Estimates for ideal, clean interfaces

According to ML-estimated r2SCAN+rVV10, BaSiO₃(001) grown on LaOS(110) has a work of separation W_sep of 0.67 J/m^2.